Estimated by a model fitted to DFT

{"compound": "C-type Sc₂O₃", "system": "tungsten–carbon complex (W_Sc–C_O)", "method": "ML-estimated HSE06", "remark": "shallow levels aren't counted", "transition level (+8/+6) above Ev [eV]": 1.62}
{"compound": "alpha-quartz SiO2", "space_group": "P3221", "system": "Ag on Si's site next to interstitial O", "method": "surrogate HSE06", "remark": "shallow levels aren't counted", "transition level (-3/-5) above Ev [eV]": 5.79}
{"compound": "zinc-blende InP", "space_group": "F-43m", "system": "Ga on In's site next to Ga on P's site", "method": "ML-predicted HSE06", "remark": "shallow levels aren't counted", "double donor level (+2/+1) above Ev [eV]": 0.13}
{"compound": "wurtzite AlN", "space_group": "P6₃mc", "system": "nitrogen–rhenium complex (Nᵢ–Re_Al)", "method": "estimated HSE06", "remark": "shallow levels aren't counted", "triple donor level (+3/+2) above Ev [eV]": 0.39}
{"compound": "monoclinic ordered Hf₀.₅Zr₀.₅O₂", "space_group": "Pc", "system": "carbon–nitrogen complex (Cᵢ–N_O), alloy in an ordered configuration", "method": "estimated HSE06", "remark": "shallow levels aren't counted", "transition level (+1/-1) above Ev [eV]": 3.5}
{"compound": "h-BN", "space_group": "P6₃/mmc", "system": "tin–boron complex (Sn_B–B_N)", "method": "ML-HSE06", "remark": "shallow levels aren't counted", "donor level (+1/0) above Ev [eV]": 2.17}
{"compound": "ferroelectric orthorhombic HfO₂", "system": "nickel–magnesium complex (Niᵢ–Mg_Hf)", "method": "ML-HSE06", "remark": "shallow levels aren't counted", "acceptor level (0/-1) above Ev [eV]": 2.88}
{"compound": "β-Si₃N₄", "system": "tantalum–oxygen complex (Ta_Si–O_N)", "method": "surrogate HSE06", "remark": "shallow levels aren't counted", "transition level (+2/0) above Ev [eV]": 2.67}
{"compound": "anatase TiO2", "space_group": "I41/amd", "system": "Fe on Ti's site next to Li on Ti's site", "method": "ML-estimated HSE06", "remark": "shallow levels aren't counted", "transition level (-3/-4) above Ev [eV]": 1.81}
{"compound": "alpha-Al2O3", "space_group": "R-3c", "system": "C on Al's site next to interstitial Cu", "method": "surrogate HSE06", "remark": "shallow levels aren't counted", "donor level (+1/0) above Ev [eV]": 4.16}
{"compound": "zinc-blende ZnSe", "space_group": "F-43m", "system": "Ta on Zn's site next to interstitial Cu", "method": "ML-estimated HSE06", "remark": "shallow levels aren't counted", "double donor level (+2/+1) above Ev [eV]": 1.72}
{"compound": "4H-SiC", "system": "germanium–gallium complex (Ge_Si–Ga_C)", "method": "ML-predicted HSE06", "remark": "shallow levels aren't counted", "acceptor level (0/-1) above Ev [eV]": 1.29}
{"compound": "diamond cubic Si", "system": "nickel–sulfur complex (Niᵢ–S_Si)", "method": "ML-predicted HSE06", "remark": "shallow levels aren't counted", "double donor level (+2/+1) above Ev [eV]": 0.39}
{"compound": "fluorite CaF₂", "system": "scandium–oxygen complex (Sc_Ca–O_F)", "method": "surrogate HSE06", "remark": "shallow levels aren't counted", "acceptor level (0/-1) above Ev [eV]": 8.97}
{"compound": "CuAu-I ordered In₀.₅Ga₀.₅As", "system": "zinc–magnesium complex (Zn_Ga–Mg_In), alloy in an ordered configuration", "method": "ML-estimated HSE06", "remark": "shallow levels aren't counted", "acceptor level (0/-1) above Ev [eV]": 0.04}
{"compound": "alpha-quartz GeO2", "space_group": "P3121", "system": "Sn on Ge's site next to a vacancy of O", "method": "surrogate HSE06", "remark": "shallow levels aren't counted", "transition level (+2/0) above Ev [eV]": 2.28}
{"compound": "zinc-blende CdTe", "space_group": "F-43m", "system": "As on Cd's site next to Sn on Cd's site", "method": "ML-predicted HSE06", "remark": "shallow levels aren't counted", "transition level (+3/+1) above Ev [eV]": 0.58}
{"compound": "rutile SnO₂", "space_group": "P4₂/mnm", "system": "vanadium interstitial paired with the hydrogen interstitial", "method": "ML-estimated HSE06", "remark": "shallow levels aren't counted", "transition level (+4/+3) above Ev [eV]": 1.62}
{"compound": "wurtzite GaN", "system": "fluorine–carbon complex (Fᵢ–Cᵢ)", "method": "ML-estimated HSE06", "remark": "shallow levels aren't counted", "acceptor level (0/-1) above Ev [eV]": 2.52}
{"compound": "monoclinic ZrO2", "space_group": "P21/c", "system": "interstitial Co next to interstitial Co", "method": "ML-estimated HSE06", "remark": "shallow levels aren't counted", "double donor level (+2/+1) above Ev [eV]": 3.74}
{"compound": "tetragonal SrTiO₃", "space_group": "I4/mcm", "system": "iron–tin complex (Feᵢ–Sn_Sr)", "method": "ML-HSE06", "remark": "shallow levels aren't counted", "donor level (+1/0) above Ev [eV]": 3.22}
{"compound": "hexagonal La₂O₃", "space_group": "P3̄m1", "system": "iron–carbon complex (Feᵢ–C_O)", "method": "surrogate HSE06", "remark": "shallow levels aren't counted", "transition level (+5/+4) above Ev [eV]": 2.44}
{"compound": "Cu2O", "space_group": "Pn-3m", "system": "Ge on Cu's site next to Na on Cu's site", "method": "surrogate HSE06", "remark": "shallow levels aren't counted", "donor level (+1/0) above Ev [eV]": 1.57}
{"compound": "HfSiO4", "space_group": "I41/amd", "system": "Be on Hf's site next to interstitial Mn", "method": "ML-estimated HSE06", "remark": "shallow levels aren't counted", "triple donor level (+3/+2) above Ev [eV]": 0.56}
{"compound": "wurtzite ZnO", "system": "nitrogen–copper complex (Nᵢ–Cu_Zn)", "method": "surrogate HSE06", "remark": "shallow levels aren't counted", "acceptor level (0/-1) above Ev [eV]": 1.92}
{"compound": "tetragonal ZrSiO₄", "space_group": "I4₁/amd", "system": "oxygen–potassium complex (O_Zr–K_Zr)", "method": "ML-estimated HSE06", "remark": "shallow levels aren't counted", "transition level (-3/-4) above Ev [eV]": 4.28}
{"compound": "bixbyite In2O3", "space_group": "Ia-3", "system": "Zr on In's site next to interstitial In", "method": "ML-HSE06", "remark": "shallow levels aren't counted", "transition level (+4/+2) above Ev [eV]": 2.08}
{"compound": "β-Ga₂O₃", "system": "gallium–fluorine complex (Gaᵢ–F_O)", "method": "ML-estimated HSE06", "remark": "shallow levels aren't counted", "transition level (+2/0) above Ev [eV]": 3.97}
{"compound": "MgO", "space_group": "Fm-3m", "system": "Al on Mg's site next to Re on Mg's site", "method": "ML-estimated HSE06", "remark": "shallow levels aren't counted", "triple donor level (+3/+2) above Ev [eV]": 3.11}
{"compound": "sinoite (Si₂N₂O)", "system": "phosphorus–carbon complex (P_O–C_N)", "method": "estimated HSE06", "remark": "shallow levels aren't counted", "donor level (+1/0) above Ev [eV]": 1.53}
{"compound": "molybdenite (MoS₂)", "space_group": "P6₃/mmc", "system": "titanium–gallium complex (Ti_Mo–Ga_S)", "method": "estimated HSE06", "remark": "shallow levels aren't counted", "donor level (+1/0) above Ev [eV]": 0.07}
{"compound": "wurtzite BeO", "space_group": "P6₃mc", "system": "nitrogen–iodine complex (N_O–I_O)", "method": "surrogate HSE06", "remark": "shallow levels aren't counted", "transition level (0/-2) above Ev [eV]": 8.61}